Rough figures, taken from calculations and perturbed at random.

Approximate r2SCAN (Ansatz, relaxing) segregation energy per defect for a Σ3(111) grain boundary in Ir with H in hole 2 and H in hole 3, in a 2-fold cell: about -0.7 eV.
The predicted segregation energy per defect for a (101̄3) grain boundary in ruthenium with sulfur occupying interstitial position 1, using approximate r2SCAN (VASP, on a learned potential's structure, cutoff ev: 450, mesh ang: 32, semicore: True), is about -0.70 eV.
Method: approximate r2SCAN meta-GGA; property: segregation energy per defect; structure: a Σ3(112) grain boundary in Rh with Cl at interstitial sites 1 and 3; value: about -1.83 eV.
Evaluating the segregation energy per defect for a Σ17(410) copper grain boundary with oxygen replacing the host atom at the roomy site with approximate HSE06 (Ansatz, on a learned potential's structure, mesh ang: 32) gives about -0.56 eV.
The segregation energy per defect for a Σ11(113) GB in Mo with interstitial O at site 2, according to approximate r2SCAN meta-GGA, is about -2.17 eV.
Note that the approximate r2SCAN meta-GGA segregation energy per defect for the Mo Σ13(134) GB with interstitial C at site 1 is about -1.44 eV.
System: a Σ5(310) grain boundary in Co with B in hole 1 and H in hole 2 and H in hole 3 and Si for its tight atom; functional: approximate r2SCAN meta-GGA; segregation energy per defect: about -0.76 eV.
